Q: What does ML-DFT (r2SCAN) give for orthorhombic Mg$_{2}$Mn$_{5}$Ca (Immm, orthorhombic)?
A: The Debye temperature (Θ$_{D}$) is 354 K.

Task: estimate the ML-r²SCAN+U result for trigonal IrCu$_{2}$Fe$_{3}$YO$_{12}$ (P$\bar{3}$m1, trigonal).
Answer: Debye temperature (Θ$_{D}$) 560 K

Task: estimate the ML-DFT (r2SCAN) result for triclinic V$_{2}$Ba$_{12}$As$_{4}$O$_{27}$ (P1, triclinic).
Answer: Debye temperature (Θ$_{D}$) 304 K

Task: estimate the ML-DFT (r2SCAN) result for orthorhombic NiLaSi$_{2}$ (Cmcm, orthorhombic).
Answer: Debye temperature (Θ$_{D}$) 441 K

Q: What does ML-DFT (r2SCAN) give for orthorhombic Pt$_{5}$Ag$_{3}$In$_{5}$Li$_{2}$O$_{20}$ (Imma, orthorhombic)?
A: The Debye temperature (Θ$_{D}$) is 344 K.

Q: What does ML-DFT (r2SCAN) give for SrCaAuCr (Amm2)?
A: The Debye temperature (Θ$_{D}$) is 201 K.

Task: estimate the ML-r²SCAN+rVV10 result for tetragonal Sr$_{7}$Sb$_{3}$O$_{2}$ (I4/mmm, tetragonal).
Answer: Debye temperature (Θ$_{D}$) 251 K

Task: estimate the ML-DFT (r2SCAN) result for cubic ZnAgCuY (F$\bar{4}$3m, cubic).
Answer: Debye temperature (Θ$_{D}$) 177 K

Q: What does ML-DFT (r2SCAN) give for orthorhombic ZnNi$_{2}$Pr (Pmma, orthorhombic)?
A: The Debye temperature (Θ$_{D}$) is 290 K.

Task: estimate the ML-DFT (r2SCAN) result for Ti3Cd3N (Cmcm).
Answer: Debye temperature (Θ$_{D}$) 360 K

Task: estimate the ML-DFT (r2SCAN) result for Y3MnO7 (R3).
Answer: Debye temperature (Θ$_{D}$) 500 K

Q: What does ML-DFT (r2SCAN) give for hexagonal Al$_{5}$InLa$_{3}$Ba$_{2}$ (P$\bar{6}$m2, hexagonal)?
A: The Debye temperature (Θ$_{D}$) is 248 K.

Task: estimate the ML-DFT (r2SCAN) result for Ca2Cu2SbP (P-6m2).
Answer: Debye temperature (Θ$_{D}$) 357 K

Task: estimate the ML-DFT (r2SCAN) result for orthorhombic Bi$_{2}$Ni (Pnnm, orthorhombic).
Answer: Debye temperature (Θ$_{D}$) 188 K

Q: What does ML-DFT (r2SCAN) give for MoCoIr2 (Cmcm)?
A: The Debye temperature (Θ$_{D}$) is 428 K.

Q: What does ML-DFT (r2SCAN) give for hexagonal Zr$_{3}$Hf$_{6}$N (P6$_{3}$/mcm, hexagonal)?
A: The Debye temperature (Θ$_{D}$) is 297 K.